Machine-learning estimates, not calculations

formula  method  remark  work of separation [J/m²]
cubic YIr2(111) on cubic TiIr3(111)  ML-r²SCAN+rVV10  -  4.5
tetragonal YSi2(001) on hexagonal Sc5Ge3(10-10)  ML-r²SCAN+rVV10  -  2.6
TiN(001)/HfC(110) (rock salt type) interface  ML-r²SCAN+rVV10  this method has passed no lab check, and failed one on pairs that react  2.9
orthorhombic NaAlF4(010) on rhombohedral Sb2Te3(0001)  ML-r²SCAN+rVV10  -  0.2